# ML estimates (not first-principles results)

When cubic Ca3PN(110) grown on cubic BaSnO3(110) is calculated with ML-r2SCAN+rVV10 with HSE06 band edges, the VBO (Ca3PN − BaSnO3) is 3.14 eV.
When a boron interstitial defect in GeSeS (space group P21/c, no. 14) is calculated with an ML model of the study of a defect (r2SCAN+rVV10, against HSE06's band edges) (remark: further charges may be stable), the defect formation energy for a midgap Fermi level, minimized over the allowed atomic chemical potentials is 2.02 eV.
When the barium niobium fluoride Ba4Nb3F20 (space group Cc, no. 9) is calculated with ML-r2SCAN+rVV10, the effective mass of a hole (m*_h) is 39 m₀.
When the silver rubidium magnesium fluoride AgRbMgF6 (space group P-31c, no. 163) is calculated with ML-HSE06 hybrid DFT, the high-frequency dielectric constant ε_∞ is 2.39.
We ran ML-r2SCAN+rVV10 on amorphous Hf0.52Zr0.48O0.8N0.8 (remark: a learned potential made the glass) and found that its modulus of elasticity in tension is 158 GPa.
We ran ML-r2SCAN meta-GGA on crystalline MoVN2 on amorphous HfO2 with 2 O/nm² between them (remark: a learned potential made the glass) and found that its unrelaxed work of adhesion is 3.11 J/m².
When the GaN/a-Sc2Zr2O7 interface is calculated with ML-r2SCAN with hybrid band edges (remark: a learned potential made the glass; this method failed a lab check), the electron injection barrier is 1.51 eV.
We ran ML-r2SCAN+rVV10 on Zn2FrSbF8 (space group R-3, no. 148) and found that its electron band mass is 1.08 m₀.
When amorphous Co80Zr8Si12 (at.%) is calculated with ML-r2SCAN meta-GGA (remark: a learned potential made the glass), the dens. is 8.14 g/cm3.
When the barium manganese tantalum oxide Ba6MnTa5O24 (space group I-4m2, no. 119) is calculated with ML-r2SCAN+U, the heat of formation is -2.94 eV atom⁻¹.
When the barium yttrium molybdenum oxide Ba6Y2Mo3O18 (space group R-3m, no. 166) is calculated with ML-r2SCAN meta-GGA, the total (electronic + ionic) dielectric constant is 39.9.
We ran ML-r2SCAN meta-GGA on LuLiP2S6 (space group P-1, no. 2) and found that its total (electronic + ionic) dielectric constant is 10.2.
We ran ML-r2SCAN+rVV10 with HSE06 band edges on tetragonal BaTiO3(110) grown on orthorhombic BaCu2Se2(100), lattice match 2 and found that its VBO (BaTiO3 − BaCu2Se2) is -2.77 eV.
When RbSrP3O9 (space group P-1) is calculated with ML-HSE06 hybrid DFT, the estimated band gap is 7.31 eV.
We ran ML-DFT (PBEsol) on the platinum indium protactinium sulfide Pt2InPaS6 (space group P21/c, no. 14) and found that its total (electronic + ionic) dielectric constant is 21.6.
When amorphous In2O3–Al2O3 (58 mol% In2O3, 42 mol% Al2O3) is calculated with ML-r2SCAN with HSE06's shift (remark: a learned potential made the glass; this method failed a lab check), the estimated Tauc gap is 2.86 eV.
We ran ML-HSE06 hybrid DFT on a selenium self-interstitial in cadmium beryllium selenide CdBeSe2 (space group I-42d, no. 122) (remark: further charges may be stable) and found that its ε(0/+) − E_v is 0.52 eV.
We ran ML-r2SCAN meta-GGA on InS (space group R-3m) and found that its electron band mass is 0.178 m₀.
When the (221) surface plane of Bi4AgMgHo6Y6 (space group F-43m, no. 216) is calculated with ML-r2SCAN meta-GGA, the work function Φ is 3.24 eV.
When a neutral iridium vacancy defect in iridium aluminum silicide Ir19Al17Si25 (space group I-4m2, no. 119) (iridium-rich environment) is calculated with ML-r2SCAN meta-GGA, the formation enthalpy is 0.29 eV.
We ran ML-r2SCAN meta-GGA on largely disordered Fe3Zr on amorphous ZrO2 with 7 O/nm² between them (remark: a learned potential made the glass) and found that its unrelaxed work of adhesion is 3.41 J/m².
When Sc4Ra8At3IO12 (space group P4/nmm, no. 129) is calculated with ML-r2SCAN meta-GGA, the effective mass of a hole (m*_h) is 1.18 m₀.
When the (102) surface plane of nickel germanide Ni9Ge (space group Amm2, no. 38) is calculated with ML-RPBE, the DFT (RPBE) adsorption energy for N* is -0.14 eV.
When P63/mmc Mg(0001) on Fm-3m Ar(111) is calculated with ML-r2SCAN+rVV10 (remark: this method failed a lab check), the work of interfacial separation is 0.12 J/m².